# Values estimated by a neural network for real and hypothetical materials

We ran ML-r²SCAN on K6NbN4 (#69) and found that its B0 is 22 GPa.
We ran ML-r²SCAN on Ba2Pd4In3Ga (P-4m2) and found that its Drude plasma energy ħΩ_p is 4.2 eV.
We ran ML-r2SCAN+rVV10 on a film of InGaZnO4 (11-20) [R3m] on Ca2Ta2O7 (110) [Fd-3m] (remark: this method failed a lab check) and found that its ideal work of separation is 1.2 J/m^2.
When the (100) surface of Sn3PdSb7 (Pnma) is calculated with ML-RPBE, the Ead of N using RPBE is 1.3 eV.
When YNi3 on In2AsP(001) is calculated with ML-r2SCAN with HSE06 band edges (remark: this method failed a lab check), the n-type Schottky barrier height is -0.3 eV.
We ran ML-r²SCAN on CoSn2 on BeTe(001) and found that its interfacial energy γ is 0.6 J/m^2.
We ran ML-HSE on CaAl2GeO6 (#148) and found that its ε∞ is 3.0.
When the junction between AlGaSb (75% Al) and Al0.4375Ga0.5625As0.75P0.25, coherently strained to (001)-oriented InP is calculated with ML-HSE06 with spin–orbit coupling (remark: this method failed a lab check), the valence band offset Ev(Al0.75Ga0.25Sb) − Ev(Al0.4375Ga0.5625As0.75P0.25) is 0.7 eV.
When Ca3Ag2Al9 (Immm) is calculated with ML-r²SCAN, the formation energy per atom is -0.3 eV/atom.
When a (11-20) slab of ZnAlAsS (#160) is calculated with an ML model of the study of adsorption in HSE06 (starting from r2SCAN's structures), the HSE06 adsorption energy of S is -0.1 eV.
When a (100) slab of TiRhGe (#62) is calculated with ML-r²SCAN, the E_vac − EF is 3.4 eV.
When Ho2S3 (Cmc21) is calculated with ML-HSEsol, the εs is 15.
When Cs3PbZn2F9 (P-3m1) is calculated with ML-r2SCAN+U, the B0 is 63 GPa.
When a film of Al (110) [Fm-3m] on In5Cl9 (01-12) [R-3c] is calculated with ML-r2SCAN+rVV10 (remark: this method failed a lab check), the ideal work of separation is 0.4 J/m^2.
We ran ML-HSE on a (103) slab of Ba2Mg3As2O2 (#139) (from the bulk band edges) and found that its IP is 3.6 eV.
We ran ML-r2SCAN with HSE06's shift on amorphous Ge15Zn14Ga24Se47 (remark: a learned potential made the glass; this method failed a lab check) and found that its predicted Tauc bandgap Eg is 1.3 eV.
We ran ML-r2SCAN with HSE06 band edges on a Ga monovacancy in AuGaSiO5 (#14) (growth conditions most conducive to defect formation) (remark: further charges may be stable) and found that its ΔHf (EF = E_VBM + Eg/2) is 5.0 eV.
When Ca5Au2 in contact with AlGaN2 (10-10) is calculated with ML-r2SCAN with HSE06 band edges (remark: this method failed a lab check), the n-type Schottky barrier height is 2.0 eV.
We ran ML-r²SCAN on Ta7Co14Cu3 (#8) and found that its predicted VBM–CBM gap is 0.0 eV.
We ran ML-r2SCAN+rVV10 on a-Si-Ba-O-N (cation ratio Si:Ba = 65:35, N/(N+O) = 0.49) (remark: a learned potential made the glass) and found that its Young's modulus is 81 GPa.
We ran ML-HSE on a Te-on-P substitution in SrP3 (#12) (remark: further charges may be stable) and found that its (+/0) level relative to the valence band maximum is 0.8 eV.
We ran ML-HSE06, on the structure from r2SCAN+rVV10 on ScInHfS5 (#160) and found that its ion-clamped dielectric constant from the HSE06 hybrid functional is 6.4.
When C10H18N2O7 (#7) is calculated with ML-r²SCAN (remark: without LO-TO splitting), the highest-frequency Γ mode without LO–TO splitting is 3271 1/cm.
When a (210) slab of InB7N8 (#225) is calculated with an ML model of the study of adsorption in HSE06+D4 (starting from r2SCAN's structures), the adsorption energy E_ads of CO calculated using HSE06 with the D4 dispersion correction is -1.1 eV.